A fitted model's guesses:

V3Rh on a 4H-SiC(0001) substrate by ML-r²SCAN with HSE06 band edges (remark: this method failed a lab check) => electron barrier 1.09 eV
TaN on a GaN(0001) substrate by ML-r²SCAN with HSE06 band edges (remark: this method failed a lab check) => electron barrier 0.57 eV
ZrB2 on AlP(110) by ML-r²SCAN with HSE06 band edges (remark: this method failed a lab check) => electron barrier 0.61 eV
La5Si3 on c-BN(001) by ML-r²SCAN with HSE06 band edges (remark: this method failed a lab check) => electron barrier 3.41 eV
Ta2Si on an InGaAs2(001) substrate by ML-r²SCAN with HSE06 band edges (remark: this method failed a lab check) => electron barrier -0.06 eV
YGa6 on an AlN(0001) substrate by ML-r²SCAN with HSE06 band edges (remark: this method failed a lab check) => electron barrier 2.20 eV
Nb3Pt on AlGaN2(0001) by ML-r²SCAN with HSE06 band edges (remark: this method failed a lab check) => electron barrier 1.11 eV
LaC2 on Si(001) by ML-r²SCAN with HSE06 band edges (remark: this method failed a lab check) => electron barrier 0.23 eV
Ni3Ge on a Ga2AsSb(001) substrate by ML-r²SCAN with HSE06 band edges (remark: this method failed a lab check) => electron barrier 0.17 eV
Hf2Au on SiGe(110) by ML-r²SCAN with HSE06 band edges (remark: this method failed a lab check) => electron barrier 0.53 eV
Nb on a c-BN(110) substrate by ML-r²SCAN with HSE06 band edges (remark: this method failed a lab check) => electron barrier 3.11 eV
CoSi2 on H-terminated diamond(001) by ML-r²SCAN with HSE06 band edges (remark: this method failed a lab check) => electron barrier 4.91 eV
ScRu on an O-terminated diamond(110) substrate by ML-r²SCAN with HSE06 band edges (remark: this method failed a lab check) => electron barrier 3.92 eV
PdCu on O-terminated diamond(001) by ML-r²SCAN with HSE06 band edges (remark: this method failed a lab check) => electron barrier 2.70 eV
LaS on a CdZnTe2(001) substrate by ML-r²SCAN with HSE06 band edges (remark: this method failed a lab check) => electron barrier 0.49 eV
YSn3 on a c-BN(001) substrate by ML-r²SCAN with HSE06 band edges (remark: this method failed a lab check) => electron barrier 3.46 eV